{"formula": "HfTa on amorphous HfSiO4 with 7 O/nm² between them", "xc": "ML-r2SCAN", "remark": "a learned potential made the glass", "ideal work of separation with unrelaxed surfaces [J m-2]": 1.94}
{"formula": "a-SiO₂/a-HfO₂ heterostructure with a ternary oxide interlayer of 50 cation% Ca and 50 cation% Te", "xc": "ML-r2SCAN", "remark": "a learned potential made the glass; this method failed a lab check; the HfO2 is largely crystalline", "threshold-voltage change (ΔV_TH) [V]": -0.746}
{"formula": "monolayer PtS2 on ZrN(100)", "xc": "ML-r²SCAN+rVV10 with HSE06 band edges", "remark": "this method failed a lab check", "Schottky barrier height for electrons [eV]": 0.90}
{"formula": "RbNdO₂(0001) [R3̄m]/cadmium sulfide (0001)A [P6₃mc] heterojunction", "xc": "ML-r²SCAN+rVV10 with HSE06 band edges", "remark": "4f levels left out", "valence band lineup (film measured from the substrate) [eV]": 1.56}
{"formula": "orthorhombic In4 Se7 Sn1", "sg": "Pmn2₁", "xc": "ML-HSE06", "estimated VBM–CBM gap [eV]": 2.17}
{"formula": "non-crystalline Zn–Al–O (40.4 at.% Zn, 7.7 at.% Al and 51.9 at.% O)", "xc": "ML-r²SCAN+rVV10", "remark": "a learned potential made the glass", "mass per unit volume [g cm⁻³]": 5.05}
{"formula": "amorphous Sc68W32 oxynitride with 6% N", "xc": "ML-r2SCAN", "remark": "a learned potential made the glass", "static relative permittivity": 17.8}
{"formula": "cubic Ga1 Ir1 Ni2", "sg": "F4̄3m", "case": "Ga/Ir site exchange, charge: 0", "xc": "ML-r2SCAN", "defect formation energy E_form of a closely spaced antisite pair [eV]": 0.33}
{"formula": "monoclinic Ga1 Na3 O6 Rh2", "sg": "C2/m", "xc": "ML-r2SCAN", "m_e* [m_0]": 1.85}
{"formula": "cobalt aluminate (100) [Fd3̄m] with a KLaTe₂(0001) [R3̄m] overlayer", "xc": "ML-r²SCAN+rVV10", "remark": "this method failed a lab check", "work of interfacial separation [J m-2]": 0.76}
{"formula": "rhombohedral Hf2 Mg1 N4 Ti1", "sg": "R3̄m", "xc": "ML-r2SCAN", "formation energy per atom [eV per atom]": -1.75}
{"formula": "TiNi₂Ga/aluminum nitride (101̄0) Schottky contact", "xc": "ML-r2SCAN", "specific interfacial energy [J m-2]": 1.93}